At the ML-r2SCAN+rVV10 level, C2/m In₂Si₂O₇(110) covered by Fm3̄m SrO(100) (remark: this method failed a lab check) shows a work of separation of 1.17 J/m².